Estimated by a model fitted to DFT

[ML-estimated r2SCAN+rVV10] P6₃/mmc titanium(0001)/Pm3̄m LaPd₃(100): work of separation per unit area = 4.6 J m-2